Surrogate-model predictions

crystal, space group, system, method, remark, result
sinoite (disilicon dinitride oxide), -, pair made of carbon replacing nitrogen and gallium replacing silicon, ML-predicted HSE06, shallow levels aren't counted, (-1/0) level relative to the valence band maximum 1.51 eV
ferroelectric orthorhombic hafnium oxide, -, pair made of the beryllium interstitial and the nitrogen interstitial, estimated HSE06, -, Eb (> 0 is attractive) for Fermi energy at the conduction band edge 0.38 eV
lanthanum aluminate (LaAlO₃), R-3c, "migration of the tungsten interstitial, rhombohedral, q = +1", surrogate r²SCAN, -, migration barrier 1.94 eV
monoclinic zirconia, P2₁/c, pair made of the manganese interstitial and a native oxygen interstitial, ML-estimated HSE06, shallow levels aren't counted, (-3/-2) level relative to the valence band maximum 4.89 eV
c-indium oxide, -, pair made of hafnium replacing indium and rhenium replacing indium, ML-HSE06, shallow levels aren't counted, (+2/+3) level relative to the valence band maximum 1.97 eV
HfSiO4, I41/amd, B on Si's site next to interstitial Mn, ML-estimated HSE06, -, Eb (> 0 is attractive) for neutral defects 4.5 eV
α-Al2O3, R-3c, Se on O's site next to interstitial Cu, estimated HSE06, -, Eb (> 0 is attractive) for Se_O× + Cuᵢ′ ⇌ (Se_O–Cuᵢ)′ 0.88 eV
tetragonal rutile tin dioxide, -, pair made of silver replacing tin and phosphorus replacing tin, estimated HSE06, shallow levels aren't counted, (+1/+2) level relative to the valence band maximum 0.09 eV
scandium oxide (Sc₂O₃), Ia-3, "diffusion of the Cu_Sc-V_Sc complex, bixbyite, q = -5", ML-estimated HSE06, -, migration barrier 2.12 eV
h-boron nitride, P6₃/mmc, pair made of hafnium replacing boron and zirconium replacing boron, estimated HSE06, -, Eb (> 0 is attractive) for Fermi energy at the valence band edge -0.24 eV
IGZO (InGaZnO₄), P2/m, "pair made of germanium replacing zinc and hafnium replacing indium, atomically ordered alloy", ML-HSE06, -, Eb (> 0 is attractive) for neutral defects -0.46 eV
ordered Hf₀.₅Zr₀.₅O₂, Pc, "pair made of magnesium replacing zirconium and the lithium interstitial, atomically ordered alloy", ML-predicted HSE06, -, Eb (> 0 is attractive) for Mg_Zr× + Liᵢ• ⇌ (Mg_Zr–Liᵢ)• 0.67 eV
beta-gallium oxide, -, pair made of aluminum replacing gallium and the chlorine interstitial, ML-predicted HSE06, -, Eb (> 0 is attractive) for Fermi energy at the conduction band edge 0.24 eV
anatase titanium dioxide, -, pair made of tantalum replacing titanium and yttrium replacing titanium, ML-HSE06, -, Eb (> 0 is attractive) for neutral defects 2.74 eV
zincblende Si₀.₅Ge₀.₅, -, "pair made of antimony replacing silicon and the lithium interstitial, atomically ordered alloy", ML-predicted HSE06, -, Eb (> 0 is attractive) for neutral defects 0.11 eV
3C-SiC, F-43m, interstitial Co next to interstitial O, estimated HSE06, shallow levels aren't counted, (+1/+2) level relative to the valence band maximum 0.78 eV
lithium tantalate (LiTaO₃), R3c, "migration of the bismuth interstitial, rhombohedral, q = +3", ML-r²SCAN, -, migration barrier 2.29 eV
zinc telluride (ZnTe), F-43m, "diffusion of the C_Zn-V_Zn complex, zinc-blende, q = 0", ML-estimated HSE06, -, migration barrier 2.4 eV
SnO, P4/nmm, "Si migration by the interstitial mechanism, tetragonal, charge 0", ML-r²SCAN, -, migration barrier 0.91 eV
nickel disilicide (NiSi₂), Fm-3m, "diffusion of the Bi_Si-V_Si complex, fluorite-type", ML-r²SCAN, -, migration barrier 1.82 eV
molybdenite (molybdenum disulfide), P6₃/mmc, pair made of lithium replacing molybdenum and tin replacing molybdenum, ML-HSE06, shallow levels aren't counted, (-2/-1) level relative to the valence band maximum 0.53 eV
MgO, Fm-3m, interstitial Cr next to interstitial K, estimated HSE06, shallow levels aren't counted, (+2/+3) level relative to the valence band maximum 2.76 eV
CuAu-type In₀.₅Ga₀.₅As, -, "pair made of chlorine replacing arsenic and an indium vacancy, atomically ordered alloy", ML-HSE06, -, Eb (> 0 is attractive) for Cl_As•• + V_In′ ⇌ (Cl_As–V_In)• 1.62 eV
gallium antimonide (GaSb), F-43m, "diffusion of the Zr_Ga-V_Ga complex, zinc-blende, q = +1", surrogate HSE06, -, migration barrier 2.05 eV